* Sc28NbAlV2 in Cmmm, No. 65: ML-r²SCAN shear modulus G 31.4 GPa
* gallium-selenium glass (31 at.% Ga and 69 at.% Se): ML-r2SCAN+D3 (remark: a learned potential made the glass) formation energy -0.41 eV atom⁻¹
* MgCo4Zn8 in I4/mmm, (110) surface: an ML model of the study of adsorption in HSE06+D4 (starting from r2SCAN's structures) N* adsorption energy ΔE_ads (hybrid DFT, HSE06+D4) -0.08 eV
* zinc in P6_3/mmc, No. 194, isolated Ni impurity: ML-r²SCAN enthalpy of solution from the pure element -0.16 eV
* Ge(001)/Ir2P interface: ML-r2SCAN with HSE06 band edges (remark: this method failed a lab check) electron injection barrier 0.56 eV
* MgCoSnF6 in P312, No. 149, temp. 300 K: ML-r2SCAN+U lattice thermal conductivity without isotope scattering 1.83 W m-1 K-1
* Mg2Ti2KrF14 in P-1, F vacancy: ML-r²SCAN (remark: further charges may be stable) acceptor ionization energy (0/-1) 4.96 eV
* Ba2CdTe3 in Pnma, No. 62: ML-r²SCAN bulk modulus B0 29.1 GPa